Estimates for ideal, clean interfaces

the hexagonal La (0001)/cubic Rb2Se (111) interface was studied in ML-r2SCAN+rVV10 (remark: this method failed a lab check: work of separation), where its work of separation equals 0.45 J/m².

Within ML-r2SCAN+rVV10, I4/mmm TiAl3(001) on F-43m AlP(110) (remark: this method failed a lab check: work of separation) is found to have a work of separation of 2.1 J/m².

Pm-3m Ti3AlC(111) on Pnma SrZnO2(100) was studied in ML-r2SCAN+rVV10 (remark: this method failed a lab check: work of separation), where its work of separation equals 2.3 J/m².

Within ML-r2SCAN+rVV10, the hexagonal Mg (0001)/orthorhombic ZnCl2 (100) interface (remark: this method failed a lab check: work of separation) is found to have a work of separation of 0.67 J/m².

Within ML-r2SCAN+rVV10, Fm-3m Ni(111) on P6322 BaAl2O4(0001) (remark: this method failed a lab check: work of separation) is found to have a work of separation of 1.2 J/m².

Ir (111) deposited on ScPO4 (100) was studied in ML-r2SCAN+rVV10 (remark: this method failed a lab check: a work of adhesion's change between two substrates), where its work of separation equals 0.66 J/m².

Within ML-r2SCAN+rVV10, Be (0001) deposited on graphite-type C (0001) (remark: this method failed its lab check) is found to have a work of separation of 0.34 J/m².

Ce (001) deposited on RhSi (001) was studied in ML-r2SCAN+rVV10 (remark: this method has passed no lab check, and failed one on pairs that react), where its work of separation equals 3.06 J/m².

Cmcm YGe(001) on P63/mmc Ta2GaC(0001) was studied in ML-r2SCAN+rVV10, where its work of separation equals 3.16 J/m².

Within ML-r2SCAN+rVV10, the orthorhombic Pd3S (111)/cubic Nb (110) interface is found to have a work of separation of 4.12 J/m².

P-3m1 TiSe2(0001) on Pm-3m PrHg(111) was studied in ML-r2SCAN+rVV10, where its work of separation equals 1.59 J/m².

Within ML-r2SCAN+rVV10, the cubic MgAu (110)/monoclinic ZrSe3 (001) interface (remark: this method failed a lab check: work of separation) is found to have a work of separation of 0.97 J/m².